Compound, Symmetry, Theory, Result
Cu2PdVO2, P2/c, ML-r2SCAN, formation energy -1.13 eV/atom
Pd3Rh2Sc, P4/mmm, ML-r2SCAN, shear modulus 69 GPa
NaPt3P, P6/mmm, ML-PBEsol + spin-orbit coupling, phonon-limited resistivity at 300 K 26.0 μΩ cm
Zr2VN3, Immm, ML-r2SCAN, formation energy -1.70 eV/atom